## CaInSi (#62)
ML-r2SCAN+rVV10 results
predicted bandgap energy: 0.00 eV

## Fm-3m ScAs(100) on C2 BaTi2O5(10-1)
ML-r2SCAN+rVV10 with HSE06 band edges results
remark: this method failed a lab check
E_c − E_F at the interface: 0.38 eV

## Rb₄BaNb₆O₁₈ (#161)
ML-DFT-r2SCAN results
m_h*: 5.3 m_e

## MgThN2 (P21), neutral N vacancy, N-rich
ML-r2SCANh results
E_f: 3.89 eV

## RbK₅As₂ (#156)
ML-DFT-r2SCAN results
r2SCAN electronic dielectric constant: 6.10

## TiGeSe₄ (#36)
ML-HSE06+D3 results
E_form: -0.76 eV/atom

## film of TaS₂ on Si (001), with As segregated at the interface
ML-r2SCAN with HSE06 band edges results
remark: this method failed a lab check
E_c − E_F at the interface: 0.19 eV

## a-Si₀.₇₈Al₀.₂₂OxNy (N/(N+O) = 0.54)
ML-r2SCAN+rVV10 results
remark: a learned potential made the glass
elastic modulus (E): 178 GPa

## Mn2CoSnC (C2/m)
ML-DFT-PBEsol results
resistivity ρ at 300 K: 78 μΩ cm

## Pnma Ni2Si(001) on Ima2 Sr2In2O5(100)
ML-r2SCAN+rVV10 with HSE06 band edges results
remark: this method failed a lab check
E_c − E_F at the interface: 0.72 eV

## Hf₅CuPb₃ (0001) (#193)
ML-DFT-r2SCAN results
surface energy per unit area: 1.50 J/m2

## a-Mg₀.₆₁Si₀.₃₉OxNy (N/(N+O) = 0.2)
ML-DFT-HSE06 results
remark: a learned potential made the glass
predicted electronic band gap taking tail states into account: 4.15 eV

## RuSi (110) with a CoAl (110) overlayer
ML-r2SCAN+rVV10 results
remark: this method failed a lab check
ideal work of separation (W_sep): 3.85 J/m2

## PbP₂N₄ (#33)
ML-r2SCAN+rVV10 results
conduction-band effective mass: 0.86 m_e

## a-Se₅₉Ge₂₃As₁₈
ML-r2SCAN with HSE06's shift results
remark: a learned potential made the glass; this method failed a lab check
predicted Tauc gap: 1.55 eV

## LaPO₄ (001) with an Os (0001) overlayer
ML-r2SCAN+rVV10 results
remark: this method failed a lab check
ideal work of separation (W_sep): 0.97 J/m2

## amorphous As74Al26 oxide
ML-DFT-r2SCAN results
remark: a learned potential made the glass
per-atom formation energy: -2.18 eV/atom

## NaNd₅W₁₂O₃₂ (001) (#10)
ML-DFT-r2SCAN results
surface energy per unit area: 0.84 J/m2

## Ag2ZnGdSe4 (Pmn21), (120) surface
ML-DFT-r2SCAN results
surface energy per unit area: 0.33 J/m2

## BaF₂ (111) with a Ta (110) overlayer
ML-r2SCAN+rVV10 results
remark: this method failed a lab check
ideal work of separation (W_sep): 0.71 J/m2

## junction between InGaAs (In fraction 0.9375) and GaAsSb (Sb fraction 0.125) grown on GaAs(001)
ML-HSE06 + spin-orbit coupling results
remark: this method failed a lab check
E_c(GaAs₀.₈₇₅Sb₀.₁₂₅) - E_c(In₀.₉₃₇₅Ga₀.₀₆₂₅As): 0.55 eV

## klebelsbergite (Sb₄O₄(SO₄)(OH)₂)
ML-DFT-r2SCAN results
conduction-band effective mass: 1.30 m_e

## FrK₂CoO₂ (#139)
ML-r2SCAN+rVV10 results
predicted bandgap energy: 1.08 eV

## film of Lu₃Si₅ on c-BN (110)
ML-r2SCAN with HSE06 band edges results
remark: this method failed a lab check
E_c − E_F at the interface: 2.63 eV

## PbF₂ (110) with a Co (0001) overlayer
ML-r2SCAN+rVV10 results
remark: this method failed a lab check
ideal work of separation (W_sep): 0.65 J/m2

## amorphous Si82Pt18 oxynitride with 24% N
ML-DFT-r2SCAN results
remark: a learned potential made the glass
per-atom formation energy: -2.23 eV/atom

## Mn2InC (R-3m), (11-20) surface
ML-DFT-r2SCAN results
energy of hydrogen adsorption with the regularized-restored SCAN (r²SCAN) functional: -0.40 eV

## Ti-terminated CaTiO₃ (010) with a Li (110) overlayer
ML-r2SCAN+rVV10 results
remark: this method failed a lab check
ideal work of separation (W_sep): 1.80 J/m2

## Ta₂Nb₃B₄ (312̄) (#12)
an ML model of the study of adsorption in HSE06 (starting from r2SCAN's structures) results
oxygen adsorption energy calculated with the HSE06 hybrid functional: -2.44 eV

## orthorhombic SiS₂ (110) on a cubic NaBr (100) substrate
ML-r2SCAN+rVV10 with HSE06 band edges results
E_v(SiS₂) - E_v(NaBr): -0.15 eV

## tetragonal LuVO₄ (100) on top of orthorhombic MoO₃ (100)
ML-r2SCAN+rVV10 results
remark: this method failed a lab check
separation work: 0.40 J/m2

## CdS (#186), Pm atom occupying a Cd lattice site (PmCd)
ML-r2SCAN+rVV10 with HSE06 band edges results
remark: further charges may be stable; 4f levels left out
charge-state transition level (+/0) referenced to the VBM: 2.16 eV